Estimates from a network trained on simulations (not first-principles results)

1. CdSe [R3m], (11-20) surface, from the bulk band edges: ML-r2SCAN ionization energy 6.0 eV
2. C4H16F4La2Se2Pb [P21/c], (010) surface, from the bulk band edges: ML-HSE06 ionization energy 5.4 eV
3. Ca1 I1 K1 Mg1 O6 (0001) [R3̄], from the bulk band edges: ML-HSE06 ionization energy 5.7 eV
4. C1 La1 N2 O2 Y1 (112̄1) [P3m1], from the bulk band edges: ML-HSE06 ionization energy 6.2 eV
5. lanthanum dititanate (La₂Ti₂O₇) [C2/m], (311̄) facet, from the bulk band edges: ML-HSE06 ionization energy 7.1 eV
6. BaSrTiSe4 [P21/m], (100) surface, from the bulk band edges: ML-r2SCAN+rVV10 ionization energy 5.1 eV
7. Li3 Np1 O4 (101) [I4/mmm], from the bulk band edges: ML-HSE06 ionization energy 5.3 eV
8. Ca1 O6 Sn1 Y2 (21̄1̄3) [R3], from the bulk band edges: ML-r2SCAN ionization energy 6.4 eV
9. Bi2 Ga2 O9 Y2 (001) [Pbam], from the bulk band edges: ML-HSE06 ionization energy 5.4 eV
10. O8 Si3 Zr1 (102̄) [P1̄], from the bulk band edges: ML-r2SCAN ionization energy 8.1 eV
11. As3 Ca2 P1 Sn2 (001) [C2], from the bulk band edges: ML-HSE06 ionization energy 4.3 eV
12. B9 Hg1 Rb2 Se9 (010) [P1̄], from the bulk band edges: ML-r2SCAN ionization energy 5.1 eV
13. Al1 B1 O4 Rb2 (331) [F4̄3m], from the bulk band edges: ML-HSE06 ionization energy 4.8 eV
14. B1 Fe3 O9 Te1 (101̄0) [P6₃], from the bulk band edges: ML-HSE06 ionization energy 8.7 eV
15. K4UO5 [I4/m], (100) surface, from the bulk band edges: ML-r2SCAN ionization energy 3.4 eV
16. Cd2 Ge1 N4 Sn1 (110) [Pmn2₁], from the bulk band edges: ML-r2SCAN ionization energy 5.0 eV
17. titanium(IV) oxide (TiO₂) [P4₂/mnm], (310) facet, from the bulk band edges: ML-HSE06 ionization energy 8.1 eV
18. Br2 O2 Sn3 (001) [Cmcm], from the bulk band edges: ML-r2SCAN ionization energy 5.6 eV
19. Cu2 Fe2 O5 Ra3 Se2 (001) [I4/mmm], from the bulk band edges: ML-r2SCAN ionization energy 3.8 eV
20. Ca5TeS4 [R-3m], (0001) surface, from the bulk band edges: ML-r2SCAN+rVV10 ionization energy 5.2 eV
21. Sb2S3 [P21/c], (010) surface, from the bulk band edges: ML-r2SCAN+rVV10 ionization energy 5.8 eV
22. N8 O14 Pb3 Pt3 (113) [C2/c], from the bulk band edges: ML-r2SCAN ionization energy 5.9 eV
23. Ba1 Mg2 S3 (100) [C2/m], from the bulk band edges: ML-r2SCAN+rVV10 ionization energy 4.7 eV
24. ZrSiO4 [I41/a], (001) surface, from the bulk band edges: ML-r2SCAN+U ionization energy 8.0 eV
25. RhFeS3 [R-3], (10-14) surface, from the bulk band edges: ML-r2SCAN ionization energy 5.8 eV
26. yttrium oxide fluoride (YOF) [Pnma], (100) facet, from the bulk band edges: ML-HSE06 ionization energy 7.1 eV
27. Al2 O6 W1 (100) [P4₂/mnm], from the bulk band edges: ML-HSE06 ionization energy 9.2 eV
28. F2 O1 Pd1 (102̄) [P2₁/c], from the bulk band edges: ML-HSE06 ionization energy 8.6 eV
29. Ca2 O6 Ru1 Y1 (010) [P2₁/c], from the bulk band edges: ML-HSE06 ionization energy 6.6 eV
30. MgSiP2 [I-42d], (110) surface, from the bulk band edges: ML-HSE06 ionization energy 5.9 eV
31. Ca3 Cr2 O12 Ti3 (110) [Ia3̄d], from the bulk band edges: ML-r2SCAN+U ionization energy 5.8 eV
32. NaLaTiO4 [P4/nmm], (102) surface, from the bulk band edges: ML-HSE06 ionization energy 6.3 eV